Surrogate-model predictions for real and hypothetical materials

[ML-HSE06 + SOC] AlSb/Al0.375Ga0.625Sb on InP(001) (remark: this method failed a lab check): valence band offset (AlSb relative to Al0.375Ga0.625Sb) = -0.29 eV
[ML-HSE06 + SOC] CdTe/Hg0.3125Cd0.625Mg0.0625Te on CdTe(001) (remark: this method failed a lab check): valence band offset (CdTe relative to Hg0.3125Cd0.625Mg0.0625Te) = -0.14 eV
[ML-HSE06 + SOC] Ga0.4375In0.5625As/In0.5Al0.25Ga0.25As heterojunction on a (001) In0.125Al0.875Sb substrate (remark: this method failed a lab check): valence band offset (In0.5625Ga0.4375As relative to In0.5Al0.25Ga0.25As) = 0.11 eV
[ML-HSE06 + SOC] GaP/MgTe0.125S0.875 heterojunction on a (110) InAs substrate (remark: this method failed a lab check): valence band offset (GaP relative to MgS0.875Te0.125) = 1.24 eV
[ML-HSE06 + SOC] In0.1875Ga0.8125As0.75P0.25/In0.5Al0.125Ga0.375As0.25P0.75 heterojunction on a (001) GaAs substrate (remark: this method failed a lab check): valence band offset (In0.1875Ga0.8125As0.75P0.25 relative to In0.5Al0.125Ga0.375As0.25P0.75) = 0.29 eV
[ML-HSE06 + SOC] Ga0.875Al0.125As/MgS heterojunction on a (001) GaAs substrate (remark: this method failed a lab check): valence band offset (Al0.125Ga0.875As relative to MgS) = 2.48 eV
[ML-HSE06 + SOC] Zn0.1875Cd0.125Mg0.6875S/Zn0.1875Mg0.8125S0.5625Se0.4375 heterojunction on a (001) Zn0.3125Mg0.6875Se substrate (remark: this method failed a lab check): valence band offset (Zn0.1875Cd0.125Mg0.6875S relative to Zn0.1875Mg0.8125S0.5625Se0.4375) = -0.19 eV
[ML-HSE06 + SOC] In0.1875Ga0.8125As0.25Sb0.75/InSb0.125P0.875 heterojunction on a (001) InP substrate (remark: this method failed a lab check): valence band offset (In0.1875Ga0.8125As0.25Sb0.75 relative to InP0.875Sb0.125) = 0.79 eV
[ML-HSE06 + SOC] GaP0.0625As0.9375/In0.3125Al0.375Ga0.3125P heterojunction on a (001) GaAs substrate (remark: this method failed a lab check): valence band offset (GaAs0.9375P0.0625 relative to In0.3125Al0.375Ga0.3125P) = 0.61 eV
[ML-HSE06 + SOC] Si0.09375Ge0.90625/Si0.1875Ge0.8125 on GaAs(110) (remark: this method failed a lab check): valence band offset (Si0.09375Ge0.90625 relative to Si0.1875Ge0.8125) = 0.06 eV
[ML-HSE06 + SOC] Ga0.625Al0.375N/Ga0.75In0.25N heterojunction on a (10−10) GaN substrate (remark: this method failed a lab check): valence band offset (Al0.375Ga0.625N relative to In0.25Ga0.75N) = -0.45 eV
[ML-HSE06 + SOC] Ga0.9375Al0.0625As/Ga0.5Al0.5As heterojunction on a (001) GaAs substrate (remark: this method failed a lab check): valence band offset (Al0.0625Ga0.9375As relative to Al0.5Ga0.5As) = 0.26 eV
[ML-HSE06 + SOC] Cd0.4375Zn0.5625Se/InSb heterojunction on a (110) Al0.3Ga0.7As substrate (remark: this method failed a lab check): valence band offset (Zn0.5625Cd0.4375Se relative to InSb) = -2.14 eV
[ML-HSE06 + SOC] Al0.25Ga0.75As0.4375P0.5625/Al0.9375In0.0625As heterojunction on a (110) Al0.8125Ga0.1875As substrate (remark: this method failed a lab check): valence band offset (Al0.25Ga0.75As0.4375P0.5625 relative to In0.0625Al0.9375As) = 0.19 eV
[ML-HSE06 + SOC] In0.25Al0.1875Ga0.5625As/GaP on GaP(110) (remark: this method failed a lab check): valence band offset (In0.25Al0.1875Ga0.5625As relative to GaP) = 0.81 eV
[ML-HSE06 + SOC] Ge/ZnTe0.4375S0.5625 heterojunction on a (001) In0.48Ga0.52As substrate (remark: this method failed a lab check): valence band offset (Ge relative to ZnS0.5625Te0.4375) = 1.11 eV
[ML-HSE06 + SOC] Si0.75Ge0.25/Si0.375Ge0.625 on AlAs0.375Sb0.625(001) (remark: this method failed a lab check): valence band offset (Si0.75Ge0.25 relative to Si0.375Ge0.625) = -0.17 eV
[ML-HSE06 + SOC] In0.1875Al0.5625Ga0.25P/Al0.125Ga0.875As0.25P0.75 on AlAs0.75P0.25(001) (remark: this method failed a lab check): valence band offset (In0.1875Al0.5625Ga0.25P relative to Al0.125Ga0.875As0.25P0.75) = -0.43 eV
[ML-HSE06 + SOC] Mg0.75Hg0.25S/AlSb0.25P0.75 heterojunction on a (110) Ge substrate (remark: this method failed a lab check): valence band offset (Hg0.25Mg0.75S relative to AlP0.75Sb0.25) = -1.66 eV
[ML-HSE06 + SOC] ZnTe/AlSb0.875As0.125 heterojunction on a (001) GaSb substrate (remark: this method failed a lab check): valence band offset (ZnTe relative to AlAs0.125Sb0.875) = -0.29 eV
[ML-HSE06 + SOC] Al0.0625Ga0.9375As0.5625Sb0.4375/Al0.375Ga0.625As0.375Sb0.625 on GaSb(110) (remark: this method failed a lab check): valence band offset (Al0.0625Ga0.9375As0.5625Sb0.4375 relative to Al0.375Ga0.625As0.375Sb0.625) = 0.09 eV
[ML-HSE06 + SOC] ZnTe0.75S0.25/In0.0625Al0.875Ga0.0625As heterojunction on a (001) GaSb substrate (remark: this method failed a lab check): valence band offset (ZnS0.25Te0.75 relative to In0.0625Al0.875Ga0.0625As) = -0.02 eV
[ML-HSE06 + SOC] InSb0.25As0.75/AlSb0.75As0.25 heterojunction on a (001) AlSb substrate (remark: this method failed a lab check): valence band offset (InAs0.75Sb0.25 relative to AlAs0.25Sb0.75) = 0.12 eV
[ML-HSE06 + SOC] Al0.625Ga0.375P/In0.25Al0.75P on Al0.625Ga0.375P(001) (remark: this method failed a lab check): valence band offset (Al0.625Ga0.375P relative to In0.25Al0.75P) = -0.05 eV
[ML-HSE06 + SOC] Al0.625Ga0.375As0.8125Sb0.1875/Mg0.0625Zn0.9375Se heterojunction on a (001) GaAs substrate (remark: this method failed a lab check): valence band offset (Al0.625Ga0.375As0.8125Sb0.1875 relative to Zn0.9375Mg0.0625Se) = 1.07 eV
[ML-HSE06 + SOC] AlSb0.375As0.625/In0.1875Al0.8125As0.75Sb0.25 heterojunction on a (001) In0.5Ga0.5As substrate (remark: this method failed a lab check): valence band offset (AlAs0.625Sb0.375 relative to In0.1875Al0.8125As0.75Sb0.25) = 0.04 eV
[ML-HSE06 + SOC] CdS0.3125Se0.4375Te0.25/In0.0625Ga0.9375As0.125Sb0.875 on GaSb(001) (remark: this method failed a lab check): valence band offset (CdS0.3125Se0.4375Te0.25 relative to In0.0625Ga0.9375As0.125Sb0.875) = -1.15 eV
[ML-HSE06 + SOC] In0.1875Al0.0625Ga0.75As/Al0.4375In0.5625As heterojunction on a (001) Al0.1875Ga0.8125P substrate (remark: this method failed a lab check): valence band offset (In0.1875Al0.0625Ga0.75As relative to In0.5625Al0.4375As) = 0.10 eV
[ML-HSE06 + SOC] GaAs/GaSb0.4375As0.5625 heterojunction on a (110) InAs substrate (remark: this method failed a lab check): valence band offset (GaAs relative to GaAs0.5625Sb0.4375) = -0.15 eV
[ML-HSE06 + SOC] Ga0.5Al0.5As/Al0.5Ga0.5As0.625Sb0.375 heterojunction on a (001) GaAs substrate (remark: this method failed a lab check): valence band offset (Al0.5Ga0.5As relative to Al0.5Ga0.5As0.625Sb0.375) = -0.63 eV
[ML-HSE06 + SOC] Si/Si on GaP0.5Sb0.5(001) (remark: this method failed a lab check): valence band offset (first layer relative to the second layer) = 0.01 eV
[ML-HSE06 + SOC] Ga0.8125Al0.1875N/In0.3125Al0.4375Ga0.25N heterojunction on a (10−10) GaN substrate (remark: this method failed a lab check): valence band offset (Al0.1875Ga0.8125N relative to In0.3125Al0.4375Ga0.25N) = -0.15 eV